# Properties predicted by machine learning for real and hypothetical materials (not calculations)

ML-r2SCAN+rVV10 predicts that amorphous Ge$_{27}$Te$_{66}$S$_{7}$ (at.%) (remark: a learned potential made the glass) has a formation energy per atom of 0.0 eV atom⁻¹.

ML-r2SCAN+rVV10 gives amorphous Ta57Ba21Ti14Nb8 oxide (remark: a learned potential made the glass) a formation energy per atom of -3.2 eV atom⁻¹.

ML-r²SCAN predicts that amorphous Al$_{68}$Nb$_{13}$B$_{19}$ (at.%) (remark: a learned potential made the glass) has a formation energy per atom of 0.0 eV atom⁻¹.

ML-r²SCAN predicts that amorphous Co$_{54}$Ge$_{13}$B$_{33}$ (at.%) (remark: a learned potential made the glass) has a formation energy per atom of 0.0 eV atom⁻¹.

ML-r2SCAN+rVV10 predicts that amorphous (Ta$_{2}$O$_{5}$)$_{0.429}$(GeO$_{2}$)$_{0.329}$(TiO$_{2}$)$_{0.243}$ (remark: a learned potential made the glass) has a formation energy per atom of -2.8 eV atom⁻¹.

ML-r2SCAN+rVV10 predicts that amorphous (Bi$_{2}$O$_{3}$)$_{0.655}$(Ta$_{2}$O$_{5}$)$_{0.115}$(ZrO$_{2}$)$_{0.23}$ (remark: a learned potential made the glass) has a formation energy per atom of -1.9 eV atom⁻¹.

ML-r²SCAN predicts that amorphous Cu76Mo24 (remark: a learned potential made the glass) has a formation energy per atom of 0.2 eV atom⁻¹.

ML-r2SCAN+rVV10 gives amorphous (GeO$_{2}$)$_{0.41}$(TeO$_{2}$)$_{0.34}$(PbO)$_{0.25}$ (remark: a learned potential made the glass) a formation energy per atom of -1.4 eV atom⁻¹.

ML-r2SCAN+rVV10 gives amorphous Si$_{82}$H$_{18}$ (density 2.286 g/cm³) (remark: a learned potential made the glass) a formation energy per atom of 0.3 eV atom⁻¹.

ML-r2SCAN+rVV10 predicts that amorphous Ta62Ba23Bi15 oxide (remark: a learned potential made the glass) has a formation energy per atom of -2.9 eV atom⁻¹.

ML-r2SCAN+rVV10 gives amorphous (Bi$_{2}$O$_{3}$)$_{0.483}$(Al$_{2}$O$_{3}$)$_{0.183}$(SiO$_{2}$)$_{0.333}$ (remark: a learned potential made the glass) a formation energy per atom of -2.1 eV atom⁻¹.

ML-r2SCAN+rVV10 predicts that amorphous Si$_{27}$P$_{5}$N$_{47}$H$_{21}$ (at.%, density 2.419 g/cm³) (remark: a learned potential made the glass) has a formation energy per atom of -0.8 eV atom⁻¹.

ML-r2SCAN+rVV10 gives amorphous (SiO$_{2}$)$_{0.38}$(ZrO$_{2}$)$_{0.37}$(BaO)$_{0.25}$ (remark: a learned potential made the glass) a formation energy per atom of -3.4 eV atom⁻¹.

ML-r2SCAN+rVV10 gives amorphous As52Ge24Se24 (remark: a learned potential made the glass) a formation energy per atom of 0.0 eV atom⁻¹.

ML-r2SCAN+rVV10 predicts that amorphous B$_{65}$Si$_{15}$N$_{11}$H$_{9}$ (density 2.156 g/cm³) (remark: a learned potential made the glass) has a formation energy per atom of 0.0 eV atom⁻¹.

ML-r2SCAN+rVV10 predicts that amorphous (ZrO$_{2}$)$_{0.78}$(MgO)$_{0.12}$(SiO$_{2}$)$_{0.1}$ (remark: a learned potential made the glass) has a formation energy per atom of -3.5 eV atom⁻¹.

ML-r2SCAN+rVV10 gives amorphous TiO$_{1.128}$N$_{0.581}$ (remark: a learned potential made the glass) a formation energy per atom of -2.6 eV atom⁻¹.

ML-r2SCAN+rVV10 gives amorphous TaO$_{2.212}$N$_{0.192}$ (remark: a learned potential made the glass) a formation energy per atom of -2.9 eV atom⁻¹.

ML-r2SCAN+rVV10 gives amorphous Fe$_{8}$B$_{62}$N$_{11}$H$_{19}$ (at.%, density 2.345 g/cm³) (remark: a learned potential made the glass) a formation energy per atom of -0.1 eV atom⁻¹.

ML-r²SCAN gives amorphous Co$_{62}$Y$_{20}$Fe$_{18}$ (at.%) (remark: a learned potential made the glass) a formation energy per atom of 0.0 eV atom⁻¹.

ML-r2SCAN+rVV10 gives amorphous Si$_{0.69}$B$_{0.31}$O$_{1.165}$N$_{0.453}$ (remark: a learned potential made the glass) a formation energy per atom of -2.2 eV atom⁻¹.

ML-r2SCAN+rVV10 predicts that amorphous Si63Nb24Ba13 oxide (remark: a learned potential made the glass) has a formation energy per atom of -3.0 eV atom⁻¹.

ML-r2SCAN+rVV10 gives amorphous (SiO$_{2}$)$_{0.723}$(WO$_{3}$)$_{0.23}$(Al$_{2}$O$_{3}$)$_{0.047}$ (remark: a learned potential made the glass) a formation energy per atom of -2.7 eV atom⁻¹.

ML-r2SCAN+rVV10 predicts that amorphous Si76Ba24 oxynitride with 52% N (remark: a learned potential made the glass) has a formation energy per atom of -2.1 eV atom⁻¹.